Neural-network predictions for real and hypothetical materials (not first-principles results).

Formula  Space group  Case  Method  Remark  Result
orthorhombic HfTiZnSi$_2$N$_6$  Pca2$_1$  -  ML-HSE06, on the structure from r²SCANh  -  electronic permittivity in HSE06 5.70
monoclinic CaYPd$_2$Sb$_2$  P2$_1$  -  ML-DFT (r2SCAN)  -  plasma frequency 2.34 eV
Si$_{0.87}$Te$_{0.13}$O$_2$ glass  -  -  ML-r²SCAN with HSE06's shift  a learned potential made the glass; this method failed a lab check  predicted Tauc gap 4.89 eV
NbPd$_3$/Si(100) interface, with Te segregated at the interface  -  -  ML-DFT (r2SCAN)  -  interface energy 0.19 J/m²
amorphous Ca55Lu24Bi21  -  -  ML-DFT (r2SCAN)  a learned potential made the glass; the modulus is about 15% above a fully relaxed glass's  Young's modulus 29.0 GPa
orthorhombic Sc$_2$ZnS$_4$  Pnma  sulfur-on-zinc antisite defect, at the defect's most favorable μ limit  ML-r²SCAN with HSE06 band edges  further charges may be stable  formation energy with Fermi level in mid gap 1.32 eV
monoclinic MgZn$_2$Si$_3$As$_6$  Pc  -  ML-hybrid DFT (HSE06)  -  predicted band gap 1.85 eV
tetragonal Ni$_{29}$Al$_5$P$_5$  P4mm  -  ML-DFT (r2SCAN)  -  bulk modulus 211 GPa
Ru dissolved in Mo at 800 K  -  -  ML-DFT (r2SCAN)  -  free energy of segregation to grain boundaries -0.93 eV
ML MoSi$_2$N$_4$/Ti$_2$CCl$_2$  -  -  ML-r²SCAN+rVV10  -  unrelaxed work of separation 0.29 J/m²
monoclinic Ni$_3$Sn$_4$(001)/orthorhombic RbO(011) stack  -  -  ML-r²SCAN+rVV10 with HSE06 band edges  this method failed a lab check  electron barrier 2.65 eV
orthorhombic Ba$_5$Ta$_2$O$_{10}$  Ama2  -  ML-DFT (r2SCAN)  -  mean electron mass 0.95 electron masses